Estimates, from a fitted model

ML-estimated C44 [GPa]
Mo<sub>3</sub>Sb<sub>3.58</sub>Te<sub>3.42</sub> (Im-3m, #229) 68
Rb3SnF7 (P4/mbm) 11.9
Mg<sub>0.92</sub>Ni<sub>0.08</sub>F<sub>2</sub> 60
Cs<sub>3</sub>RbCr<sub>2</sub>O<sub>8</sub> 9.4
PbMg<sub>0.29</sub>Nb<sub>0.71</sub>O<sub>3</sub> 65
Ga<sub>2</sub>O<sub>0.6</sub>Se<sub>2.4</sub> 25.2
SeF6 (Im-3m) 2.11
GeMo5In2 86
TmBe 54
Nb<sub>0.68</sub>Mo<sub>0.32</sub> 40.6
AlCu<sub>2</sub>Ni 100
NaGaS<sub>2</sub> 21.4
Fe<sub>2.925</sub>Ca<sub>0.081</sub>Mg<sub>0.069</sub>Al<sub>0.475</sub>Ga<sub>1.425</sub>Si<sub>3</sub>O<sub>12</sub> 74
Ce<sub>2</sub>Ni<sub>2</sub>Pd<sub>0.95</sub>Au<sub>0.05</sub> 28.8
ZrTa2 27.9
B<sub>2</sub>Mo<sub>0.29</sub>W<sub>0.71</sub> 208
MgAl 24.0
LuAg 40.2
Ti<sub>0.69</sub>V<sub>0.31</sub> 38.8
Rb<sub>3</sub>SbCu<sub>2</sub>Co<sub>2</sub>O<sub>7</sub> 18.3
V<sub>0.7</sub>Xe<sub>0.3</sub> 37.9
Mn2Ge 45.4
Na0.75Ag0.25F 21.4
VNi2B 139